Values estimated by a neural network for real and hypothetical materials

In2AlMoTe6 (space group R3), at 300 K
functional: ML-r²SCAN+U
median relaxation time τ of the heat carriers: 27.2 ps